Estimated by a model fitted to DFT

At the ML-HSE06 level, the 1NN complex of Sc occupying one Hf site with the Si-on-Hf substitution in polar orthorhombic HfO2 shows a stabilization energy of the pair in Sc_Hf(+1) + Si_Hf(+1) → Sc_Hf–Si_Hf(+2) of 0.37 eV.

According to ML-estimated HSE06, the nearest-neighbour configuration of a single As atom replacing In and Sr on the In sublattice in zinc-blende InP [F-43m] (remark: shallow levels aren't counted) has a (+1/0) level measured from the valence band maximum of 0.9 eV.

At the estimated HSE06 level, Ga on In's site next to interstitial N in bixbyite In2O3 (remark: shallow levels aren't counted) shows a transition level above valence band (+3/+2) of 0.59 eV.

At the ML-predicted HSE06 level, a nearest-neighbor pair of F at a N site and a C_N substitution in h-BN [P63/mmc] (remark: shallow levels aren't counted) shows a (+1/0) level measured from the valence band maximum of 3.62 eV.

At the ML-estimated HSE06 level, Ca on Ge's site next to interstitial Cr in α-quartz GeO2 [P3121] shows a binding energy (attraction positive) for Ca_Ge(-2) + Cr_i(+2) → Ca_Ge–Cr_i(0) of 3.77 eV.

At the estimated HSE06 level, Al on Ga's site next to Lu on Ga's site in zinc-blende GaP shows a complex binding energy, Al_Ga(0) + Lu_Ga(0) → Al_Ga–Lu_Ga(0) of 0.02 eV.

According to ML-r2SCAN, the Ru_Si-V_Si pair in C54 TiSi2 has a diffusion barrier of 1.41 eV.

At the ML-HSE06 level, an interstitial O atom next to one S atom in place of a host O atom in alpha-Al2O3 [R-3c] (remark: shallow levels aren't counted) shows a position of the +1/0 level above the VBM of 2.33 eV.